Estimated by a model fitted to DFT

## Fd-3m LaMg2(100) on I-4 Cu2ZnGeTe4(001)
estimated r²SCAN+rVV10 results
remark: this method failed a lab check: work of separation
work of separation: 2.64 J/m²

## cubic BaSnO₃(100)/spinel ZnCr₂O₄(100) interface
estimated r²SCAN+rVV10 results
work of separation: 2.04 J/m²

## Pm-3m Ba3SnO(110) on C2/m Pt3Si(10-1)
estimated r²SCAN+rVV10 results
work of separation: 2.24 J/m²

## fcc Rh(111)/Cu3Au-type PaIr₃(100) interface
estimated r²SCAN+rVV10 results
work of separation: 4.89 J/m²

## orthorhombic PtGeSe(010)/tetragonal HfO₂(101) interface
estimated r²SCAN+rVV10 results
work of separation: 0.55 J/m²

## cubic FeNi₃(111)/C49 ZrSi₂(010) interface
estimated r²SCAN+rVV10 results
work of separation: 4.73 J/m²

## fcc Pd(111)/orthorhombic Pd₃B(001) interface
estimated r²SCAN+rVV10 results
work of separation: 3.32 J/m²

## Fm-3m Mg2Ge(111) on R-3m Bi2Te3(0001)
estimated r²SCAN+rVV10 results
work of separation: 0.66 J/m²

## tetragonal VNi₃(001)/cubic SrS(100) interface
estimated r²SCAN+rVV10 results
remark: this method failed a lab check: work of separation
work of separation: 1.24 J/m²

## orthorhombic YCuS₂(100)/perovskite KMgH₃(100) interface
estimated r²SCAN+rVV10 results
work of separation: 0.29 J/m²

## orthorhombic ZrGeTe₄(010)/rhombohedral Ge₄As₂Te₇(0001) interface
estimated r²SCAN+rVV10 results
work of separation: 0.21 J/m²

## Cu(001) on MgB-terminated MgB₂(101̄4) (aluminium diboride type)
estimated r²SCAN+rVV10 results
remark: this method has passed no lab check, and failed one on pairs that react
work of separation: 2.78 J/m²

## hexagonal Nb₃S₄(101̄0)/B1 KI(100) interface
estimated r²SCAN+rVV10 results
remark: this method failed a lab check: work of separation
work of separation: 0.65 J/m²

## tetragonal CuAlS₂(110)/cubic CdSe(110) interface
estimated r²SCAN+rVV10 results
work of separation: 0.42 J/m²

## hexagonal Cr₂AlC(0001)/CsCl-type SmRh(111) interface
estimated r²SCAN+rVV10 results
work of separation: 3.81 J/m²

## monoclinic NbTe₂(201̄)/trigonal PtSe₂(0001) interface
estimated r²SCAN+rVV10 results
work of separation: 0.4 J/m²

## Pm-3m ThTe(110) on Fm-3m CoSi2(111)
estimated r²SCAN+rVV10 results
work of separation: 2.15 J/m²

## hexagonal Nb₃S₄(101̄0)/cubic MgAu(110) interface
estimated r²SCAN+rVV10 results
work of separation: 1.69 J/m²

## cubic LuPd(110)/cubic Ge(100) interface
estimated r²SCAN+rVV10 results
remark: this method failed a lab check: work of separation
work of separation: 2.1 J/m²

## cubic HfW₂(111)/tetragonal W₅Si₃(101) interface
estimated r²SCAN+rVV10 results
work of separation: 5.48 J/m²

## TiAl(101) on YSi(010) (CrB type)
estimated r²SCAN+rVV10 results
remark: this method has passed no lab check, and failed one on pairs that react
work of separation: 2.04 J/m²

## tetragonal SnO₂(110)/cubic Tl₂PtCl₆(110) interface
estimated r²SCAN+rVV10 results
work of separation: 0.47 J/m²

## In(101) on BN(0001) (layered boron nitride structure)
estimated r²SCAN+rVV10 results
remark: this method failed its lab check
work of separation: 0.27 J/m²

## Sc(0001) on YSi(010) (CrB type)
estimated r²SCAN+rVV10 results
remark: this method has passed no lab check, and failed one on pairs that react
work of separation: 2.05 J/m²